## In₀.₃₇₅Al₀.₂₅Ga₀.₃₇₅Sb/In₀.₆₂₅Al₀.₁₈₇₅Ga₀.₁₈₇₅As₀.₄₃₇₅Sb₀.₅₆₂₅ heterostructure (substrate: InP(001))
ML-HSE06 + spin-orbit coupling results
remark: this method failed a lab check
electron barrier from the first layer into the second: -0.33 eV